# A fitted model's guesses for known or invented materials

With ML-r2SCAN, we obtain for TaNbFe [Ima2] a plasma frequency ωp of 2.5 eV. With ML-r2SCAN, we obtain for La2Hf3N6(100) [C2/m] an ionization energy of 2.2 eV. With ML-r2SCAN+rVV10, we obtain for Ir2Si(100) on top of monoclinic Ga2O3(100) (remark: this method failed a lab check) a work per unit area to separate the interface into two free surfaces of 1.5 J/m2. With ML-r2SCAN, we obtain for the (102) surface of ScZr2AlN [P4/mmm] a γ_surf of 1.9 J/m2.